Estimates, from a fitted model

# ML-estimated volume per atom [Å³]; ML-estimated thermal conductivity [W/m·K]; ML-estimated formation enthalpy [eV/atom]; ML-estimated Debye temperature [K]; ML-estimated bulk modulus [GPa]
PrAsS$_{4}$ is 24.2, 1.52, -1.06, 260, 41
MoH$_{4}$IF$_{6}$ is 14.38, 1.38, -1.71, 180, 13
YIn$_{2}$Pd is 21.5, 19.5, -0.75, 240, 90
Ba$_{2}$MgIn$_{2}$O$_{6}$ is 15.18, 2.58, -2.50, 340, 110
GaH7S2N3 is 10.59, 2.02, -0.27, 330, 20
CsMnAs$_{4}$O$_{12}$ is 14.94, 2.72, -1.64, 340, 53
Na$_{2}$MgSi$_{2}$H$_{6}$O$_{9}$ is 9.61, 1.71, -2.08, 530, 54
Y$_{2}$AlSe$_{4}$Cl is 25.1, 1.19, -1.85, 250, 50